# Properties predicted by machine learning

[ML-r2SCAN+rVV10] Rb6Bi2As2S9 (P213), temperature: 300: lattice contribution to the thermal conductivity at 300 K (directional average, single isotope per element, r2SCAN + BTE) = 0.278 W m-1 K-1
[ML-r2SCAN] SrPt4P6 (C2/c): lattice contribution to the thermal conductivity at 300 K (directional average, single isotope per element, r2SCAN + BTE) = 16.8 W m-1 K-1
[ML-r2SCAN] NaLa4MnFeO11 (No. 164), absolute temperature 300 K: lattice thermal conductivity without isotope scattering = 2.48 W m-1 K-1
[ML-r2SCAN+U] Y2FeCrO6 (R3), at 300 K: lattice thermal conductivity without isotope scattering = 6.8 W m-1 K-1
[ML-r2SCAN] B3AuO6 (P2/m), at 300 K: lattice thermal conductivity without isotope scattering = 12.1 W m-1 K-1
[ML-r2SCAN] BaPbHf2(LuO3)4 (P-1): lattice contribution to the thermal conductivity at 300 K (directional average, single isotope per element, r2SCAN + BTE) = 1.93 W m-1 K-1
[ML-r2SCAN] YAgOSe (No. 129), absolute temperature 300 K: lattice thermal conductivity without isotope scattering = 1.76 W m-1 K-1
[ML-r2SCAN] CrH16C8O2Br2 (No. 2), temperature: 300: lattice contribution to the thermal conductivity at 300 K (directional average, single isotope per element, r2SCAN + BTE) = 1.24 W m-1 K-1
[ML-r2SCAN+rVV10] Ba2Sr3Li5P5 (No. 20), temperature: 300: lattice contribution to the thermal conductivity at 300 K (directional average, single isotope per element, r2SCAN + BTE) = 1.78 W m-1 K-1
[ML-r2SCAN] Al2BiSb (No. 122), temperature: 300: lattice contribution to the thermal conductivity at 300 K (directional average, single isotope per element, r2SCAN + BTE) = 21.1 W m-1 K-1
[ML-r2SCAN] Hg2S2O7 (No. 3): lattice contribution to the thermal conductivity at 300 K (directional average, single isotope per element, r2SCAN + BTE) = 0.71 W m-1 K-1
[ML-r2SCAN+U] Ba3Mn2V4O14F2 (No. 12), absolute temperature 300 K: lattice thermal conductivity without isotope scattering = 1.60 W m-1 K-1
[ML-r2SCAN] Al2ZnSe3S (No. 199): lattice contribution to the thermal conductivity at 300 K (directional average, single isotope per element, r2SCAN + BTE) = 6.9 W m-1 K-1
[ML-r2SCAN] Ca3Sc2S10 (P63/mmc), at 300 K: lattice thermal conductivity without isotope scattering = 1.95 W m-1 K-1
[ML-r2SCAN] NaAlW2O8 (C2/c), at 300 K: lattice thermal conductivity without isotope scattering = 1.62 W m-1 K-1
[ML-r2SCAN+rVV10] Au2In2Se3S (No. 166): lattice contribution to the thermal conductivity at 300 K (directional average, single isotope per element, r2SCAN + BTE) = 2.93 W m-1 K-1
[ML-r2SCAN] SrMoO4 (No. 88): lattice contribution to the thermal conductivity at 300 K (directional average, single isotope per element, r2SCAN + BTE) = 3.6 W m-1 K-1
[ML-r2SCAN] ScRhTe (No. 5), temperature: 300: lattice contribution to the thermal conductivity at 300 K (directional average, single isotope per element, r2SCAN + BTE) = 8.8 W m-1 K-1
[ML-r2SCAN] H10C6BrN4 (P21/c): lattice contribution to the thermal conductivity at 300 K (directional average, single isotope per element, r2SCAN + BTE) = 1.13 W m-1 K-1
[ML-r2SCAN] SnTi7O16 (No. 65), temperature: 300: lattice contribution to the thermal conductivity at 300 K (directional average, single isotope per element, r2SCAN + BTE) = 5.3 W m-1 K-1
[ML-r2SCAN+rVV10] SrAgTaS4 (No. 11), absolute temperature 300 K: lattice thermal conductivity without isotope scattering = 0.56 W m-1 K-1
[ML-r2SCAN] Pb7Ti4Sn3O21 (No. 146), absolute temperature 300 K: lattice thermal conductivity without isotope scattering = 1.22 W m-1 K-1
[ML-r2SCAN] AuGa3O6 (P-1): lattice contribution to the thermal conductivity at 300 K (directional average, single isotope per element, r2SCAN + BTE) = 11.4 W m-1 K-1
[ML-r2SCAN] LuBe8Al3H28 (Im-3): lattice contribution to the thermal conductivity at 300 K (directional average, single isotope per element, r2SCAN + BTE) = 2.45 W m-1 K-1